Task: estimate the ML-r²SCAN result for La2Cu2Rh (Cmmm, no. 65).
Answer: shear modulus μ 17.5 GPa

Q: What does ML-GGA-PBEsol give for Zr4NbC5 (R-3m)?
A: The shear modulus μ is 184 GPa.

Q: What does ML-r²SCAN+U give for BaNi2(PO4)2 (R-3, no. 148)?
A: The shear modulus μ is 53 GPa.

Task: estimate the ML-GGA-PBEsol result for CsLi4MgTi2 (P3m1, no. 156).
Answer: shear modulus μ 7.6 GPa